ML estimates for known or invented materials

formula & space group & system & functional & result \\
\hline
B5 La2 Ru3 & C2, #5 & (20$\bar{1}$) slab & ML-r2SCAN & surface energy per unit area 1.71 J/m2 \\
At2 Ba7 H12 & P$\bar{6}$, #174 & - & ML-HSE06 & electronic part of the relative permittivity (ε$_{el}$) 4.07 \\
Fe3 Ni1 P4 & Pm, #6 & (010) slab & ML-PBEsol & work function Φ 5.05 eV \\
amorphous SiAlTaO$_{x}$N$_{y}$ (Si:Al:Ta = 66:18:16, O:N = 68:32) & - & - & an ML model of a learned potential & dens. 3.62 g cm⁻³ \\